Estimates for ideal, clean interfaces

compound & functional & remark & work of separation [J/m2] \\
\hline
film of trigonal SiO$_{2}$(10-10) on MgPSe$_{3}$(0001) & ML-estimated r2SCAN+rVV10 & - & 0.8 \\
C2/c Cu6Sn5(110) on Fd-3m Ge(100) & ML-estimated r2SCAN+rVV10 & this method failed a lab check: work of separation & 1.5 \\
film of CsCl(110) on Mg$_{2}$Sn(110) & ML-estimated r2SCAN+rVV10 & - & 0.4 \\
P63/mmc Ti2AlN(0001) on Pm-3m ScRh3(111) & ML-estimated r2SCAN+rVV10 & - & 5.1 \\
film of Mo$_{2}$C(010) on GdAlO$_{3}$(110) & ML-estimated r2SCAN+rVV10 & this method failed a lab check: work of separation & 2.3 \\
film of ZnGeP$_{2}$(101) on LiBr(110) & ML-estimated r2SCAN+rVV10 & - & 0.4 \\
film of K$_{2}$HgO$_{2}$(110) on ZnO(11-20) & ML-estimated r2SCAN+rVV10 & - & 0.8 \\
film of TiB(101) on TlSbTe$_{2}$(0001) & ML-estimated r2SCAN+rVV10 & this method failed a lab check: work of separation & 2.3 \\